# Properties predicted by machine learning for known or invented materials

formula & symmetry & functional & estimated band-gap energy [eV] \\
\hline
AgAl2LiTe4 & #7 & ML-r2SCAN+rVV10 & 2.34 \\